Estimates for ideal, clean interfaces

{"formula": "P42/mnm RuO2 (100) grown on Fd-3m SrPd2 (100)", "xc": "surrogate r²SCAN+rVV10", "W_sep [J m⁻²]": 2.47}
{"formula": "R-3c Ni3C (10-14) grown on Fm-3m Co (111)", "xc": "surrogate r²SCAN+rVV10", "W_sep [J m⁻²]": 4.27}